Learned estimates of DFT results for real and hypothetical materials (not first-principles results)

When LiHf2NbTe4S2 [No. 12] is calculated with ML-r2SCAN+rVV10, the estimated band gap is 0.00 eV.